# Properties predicted by machine learning for known or invented materials (not simulated directly)

1. Ga9O8 [C2/m]: ML-r2SCAN minimum phonon thermal conductivity 1.07 W/m-K